Calculated results with some random noise added

approximate HSE06 gives N on O's site next to Sr on Hf's site in polar orthorhombic HfO2 a 0/-1 level relative to the VBM of 2.28 eV. approximate HSE06 gives a vacant silicon site next to a H_i interstitial in 4H-SiC (remark: v_Si–H_i can rearrange into a lower defect; v_Si can rearrange into a lower defect) a binding energy of the pair in charge state -1 of 4.67 eV. approximate HSE06 predicts that the Cl_O-V_Al complex in α-Al2O3 (remark: Cl_O–v_Al can rearrange into a lower defect) has a thermodynamic charge transition level (-1/-2) from the valence band of 2.5 eV. approximate HSE06 predicts that the Be_B-V_N complex in bulk hexagonal BN has an energy released by the reaction Be_B(-1) + v_N(+1) → Be_B–v_N(0) of 3.03 eV.